Surrogate-model predictions

## IrO$_2$(100) on a NbB$_2$(0001) substrate
surrogate r2SCAN+rVV10 results
work of interfacial separation: 5.4 J/m²

## Ir(111) on a Lu(0001) substrate
surrogate r2SCAN+rVV10 results
work of interfacial separation: 5.24 J/m²

## TaB$_2$(0001) on a NbAu$_2$(11$\bar{2}$0) substrate
surrogate r2SCAN+rVV10 results
work of interfacial separation: 4.8 J/m²

## body-centered cubic W(100) on a Ba$_2$PbO$_4$(110) substrate
surrogate r2SCAN+rVV10 results
remark: this method failed a lab check: work of separation
work of interfacial separation: 4.08 J/m²

## LaYO$_3$(110) on a K$_3$Sb(10$\bar{1}$0) substrate
surrogate r2SCAN+rVV10 results
work of interfacial separation: 0.76 J/m²

## R32 Ni3S2(10-11) on Fd-3m MgRh2O4(110)
surrogate r2SCAN+rVV10 results
remark: this method failed a lab check: work of separation
work of interfacial separation: 1.64 J/m²

## Sc(0001) on top of KBr(110)
surrogate r2SCAN+rVV10 results
remark: this method failed a lab check: a work of adhesion's change between two substrates
work of separation (WoS): 0.64 J/m²

## ScPt(111) on an AlB$_2$(10$\bar{1}$2) substrate
surrogate r2SCAN+rVV10 results
work of interfacial separation: 2.99 J/m²

## LiBr(100) on a BiOCl(001) substrate
surrogate r2SCAN+rVV10 results
work of interfacial separation: 0.4 J/m²

## Nb(111) on an AuZn(100) substrate
surrogate r2SCAN+rVV10 results
work of interfacial separation: 3.87 J/m²

## Fm-3m Pt(111) on P63mc Ru7B3(0001)
surrogate r2SCAN+rVV10 results
work of interfacial separation: 4.59 J/m²

## CaF$_2$(110) on a Ge(100) substrate
surrogate r2SCAN+rVV10 results
work of interfacial separation: 0.41 J/m²

## Fm-3m TbAs(100) on P-6m2 TaN(10-10)
surrogate r2SCAN+rVV10 results
work of interfacial separation: 1.3 J/m²

## Co$_2$AlSi$_2$(0001) on a Cu$_3$Au(111) substrate
surrogate r2SCAN+rVV10 results
work of interfacial separation: 2.81 J/m²

## ZrTe(10$\bar{1}$1) on a W$_5$Si$_3$(100) substrate
surrogate r2SCAN+rVV10 results
work of interfacial separation: 2.5 J/m²

## P63/mmc Ti2GaC(10-10) on Fd-3m LuIr2(110)
surrogate r2SCAN+rVV10 results
work of interfacial separation: 3.43 J/m²

## FeNi$_3$(100) on a Ti$_2$AlN(0001) substrate
surrogate r2SCAN+rVV10 results
work of interfacial separation: 5.9 J/m²

## P4/nmm PbBrF(001) on I41/amd YPO4(110)
surrogate r2SCAN+rVV10 results
work of interfacial separation: 0.32 J/m²

## Fm-3m Au(100) on Immm Ti3B4(001)
surrogate r2SCAN+rVV10 results
work of interfacial separation: 3.32 J/m²

## Ce(001) on top of LaInO$_3$(100)
surrogate r2SCAN+rVV10 results
remark: this method failed a lab check: a work of adhesion's change between two substrates
work of separation (WoS): 2.81 J/m²

## Zr$_3$Te(110) on a NbAu$_2$(10$\bar{1}$1) substrate
surrogate r2SCAN+rVV10 results
work of interfacial separation: 3.8 J/m²

## rhombohedral Al$_2$O$_3$(01$\bar{1}$2) on a ZnO$_2$H$_2$(101) substrate
surrogate r2SCAN+rVV10 results
work of interfacial separation: 1.4 J/m²

## MgPd(110) on a WN(10$\bar{1}$0) substrate
surrogate r2SCAN+rVV10 results
work of interfacial separation: 1.7 J/m²

## P-3m1 Er2O2Se(01-11) on Fm-3m MnS(100)
surrogate r2SCAN+rVV10 results
work of interfacial separation: 1.01 J/m²

## Im-3m V(100) on F-43m BP(100)
surrogate r2SCAN+rVV10 results
remark: this method failed a lab check: work of separation
work of interfacial separation: 4.74 J/m²

## C2/m As2Te3(001) on Pnma Sb2Se3(100)
surrogate r2SCAN+rVV10 results
work of interfacial separation: 0.22 J/m²

## Ru(0001) on a FeRh(111) substrate
surrogate r2SCAN+rVV10 results
work of interfacial separation: 4.33 J/m²

## TiSi$_2$(010) (Cmcm) on a TlF$_3$(010) substrate
surrogate r2SCAN+rVV10 results
remark: this method failed a lab check: work of separation
work of interfacial separation: 4.89 J/m²

## K(110) on top of LiCl(001)
surrogate r2SCAN+rVV10 results
remark: this method failed a lab check: a work of adhesion's change between two substrates
work of separation (WoS): 0.33 J/m²

## TaNi$_2$(110) on a VH$_2$(111) substrate
surrogate r2SCAN+rVV10 results
work of interfacial separation: 3.4 J/m²

## NiSb(10$\bar{1}$0) on a CdF$_2$(111) substrate
surrogate r2SCAN+rVV10 results
remark: this method failed a lab check: work of separation
work of interfacial separation: 0.32 J/m²

## R-3m Ti5Al2C3(0001) on Fm-3m LaMg3(110)
surrogate r2SCAN+rVV10 results
work of interfacial separation: 2.59 J/m²